Values estimated by a neural network for possibly hypothetical materials (not first-principles results)

Within ML-r²SCAN, a-Si₀.₆Ta₀.₂₄Al₀.₁₆O₁.₆₉₄N₀.₂₃₁ (remark: a learned potential made the glass) is found to have an estimated gap with tail states of 2.99 eV. the MgSSe (Se fraction 0.125)/SiGe (Ge fraction 0.875) interface, (001) orientation, at the in-plane lattice constant of Si₀.₅Ge₀.₅ was studied in ML-HSE06 with spin–orbit coupling (remark: this method failed a lab check), where its conduction band discontinuity ΔE_c (positive if higher in Si₀.₁₂₅Ge₀.₈₇₅) equals -0.33 eV. tetragonal K₃YH₆ (I4/m) was studied in ML-HSE06, where its ΔE_f equals -0.30 eV atom⁻¹. Within ML-r2SCAN+rVV10 with HSE06 band edges, Y₃Al₅O₁₂(100) [Ia-3d] with a Si₃N₄(10-10) [P6₃/m] overlayer is found to have a valence band discontinuity ΔE_v (positive if higher in Si₃N₄) of 1.92 eV.